# Predictions of a model fitted to DFT (not first-principles results)

With an ML model of a dielectric-dependent hybrid + SOC, we obtain for the β-Al₀.₅In₀.₅GaO₃–β-Al₁.₅In₀.₂₅Ga₀.₂₅O₃ heterointerface, coherently strained to (2̄01)-oriented β-Al₀.₇₅Ga₁.₂₅O₃ (remark: this method failed a lab check) an electron barrier from the first layer into the second of 0.96 eV.
With ML-r2SCAN+rVV10, we obtain for C12H14V2O [P21] a hole mass of 19.4 m_e.
Calculations on the InAs₀.₂₅P₀.₇₅–GaAs₀.₃₇₅P₀.₆₂₅ heterointerface, coherently strained to (001)-oriented In₀.₅₆₂₅Ga₀.₄₃₇₅P with ML-HSE06 + SOC (remark: this method failed a lab check) yield a hole barrier from the first layer into the second of 0.02 eV.
With ML-r2SCAN with HSE06 band edges, we obtain for V on Sn's site in Ba3Sn2 [P43212] (in the growth that favours it most) (remark: further charges may be stable) a formation energy with Fermi level in mid gap of 2.21 eV.
With ML-HSE06 + SOC, we obtain for the InAs–Al₀.₃₁₂₅Ga₀.₆₈₇₅As₀.₆₂₅P₀.₃₇₅ heterointerface, coherently strained to (110)-oriented Ge (remark: this method failed a lab check) a hole barrier from the first layer into the second of 0.72 eV.
With ML-r²SCAN, we obtain for the (110) surface of Ca3PbS4 [I-43m] an ionization potential of 4.82 eV.
With ML-r²SCAN, we obtain for Cs₂Rb₂RhO₄ [C2/m] a mean electron mass of 13.8 electron masses.
With ML-r2SCAN+rVV10, we obtain for amorphous Si45B35Sb20 oxide (remark: a learned potential made the glass) a density of 2.87 g/cm³.
With ML-HSE06, we obtain for SbSe [C2/m] a predicted band gap of 0.05 eV.
Calculations on amorphous Sn59Zr23Si18 oxide with ML-r2SCAN+rVV10 (remark: a learned potential made the glass) yield a density of 5.54 g/cm³.
With ML-r²SCAN, we obtain for Pt₃VSb₂(190) surface [Cmcm] a work function of 4.66 eV.
Calculations on MnGa₄(110) surface [Im3̄m] with ML-RPBE yield an adsorption energy of C by RPBE of 3.16 eV.
Calculations on Sb₂S₃(100) covered by Pt₃Ge(101), lattice match 2 with ML-r2SCAN+rVV10 with HSE06 band edges (remark: this method failed a lab check) yield an electron barrier of 0.81 eV.
With ML-r²SCAN, we obtain for Ti₅O₄ [I4/m] an energy of formation of -2.45 eV per atom.
With ML-r2SCAN+rVV10, we obtain for Ba₃CoRu₂O₉ [P3̄m1] a shear modulus of 80 GPa.
With ML-RPBE, we obtain for WC-type RuB(112̄1) surface an adsorption energy of N by RPBE of -0.53 eV.
With ML-r2SCAN+rVV10, we obtain for RbAuAs [Pmma] a shear modulus of 12.6 GPa.
Calculations on TmTiCoN₂O₁₀ [P1̄] with ML-DD-r2SCANH with spin-orbit coupling (remark: 4f levels left out) yield a predicted band gap of 4.96 eV.
With ML-r2SCAN+rVV10, we obtain for amorphous Te₀.₆₉Si₀.₃₁O₁.₀₈N₀.₆₁ (remark: a learned potential made the glass) a Young's modulus of 60 GPa.
With ML-r²SCAN, we obtain for amorphous HfO₂–ZrO₂–Ta₂O₅ (81.2 mol% HfO₂, 17.3 mol% ZrO₂, 1.5 mol% Ta₂O₅) (remark: a learned potential made the glass) a static dielectric constant of 20.2.
With ML-r2SCAN with HSE06 band edges, we obtain for the PtTe₂–diamond(001) interface (remark: this method failed a lab check) an electron barrier of 4.05 eV.
Calculations on RbCO2Cl5 [Cc] with ML-r²SCAN yield a bulk modulus of 8.0 GPa.
Calculations on Pm₁₀P₂Au₃Se₁₃ [R3m] with ML-r2SCAN+rVV10 (remark: 4f levels left out) yield a predicted band gap of 0.00 eV.
Calculations on V on Ni's site in Ni2ScTaO6 [R3] with ML-r2SCAN with HSE06 band edges (remark: further charges may be stable) yield a transition level above valence band (0/-1) of 4.05 eV.
Calculations on Pr8Ag4BiPt3 [Cc] with ML-r²SCAN yield an energy of formation of -0.72 eV per atom.
Calculations on CsPaSb₂(0001) surface [P3̄m1] with ML-r2SCAN+rVV10 yield a surface energy of 0.36 J/m².
Calculations on ZnTe(111)A on a Cu₂CdSiS₄(010) substrate with ML-r2SCAN+rVV10 with HSE06 band edges yield a valence offset (film less substrate) of 1.04 eV.
Calculations on the Bi(0001)/ML BiOCl contact with ML-r2SCAN+rVV10 yield a unrelaxed work of separation of 0.26 J/m².
With ML-r²SCAN, we obtain for SrAgZn₁₁ [C2/m] a plasma frequency of 5.86 eV.
Calculations on the (010) surface of TiHfSi2 [P21/m] with ML-r²SCAN yield a surface energy of 1.88 J/m².
Calculations on the HfMo₂–GaN(0001) interface with ML-r²SCAN yield an interface energy of -1.44 J/m².
Calculations on TbSm₃YIn₃S₁₂ [P1̄] with ML-r²SCAN yield an electronic permittivity by r2SCAN of 6.69.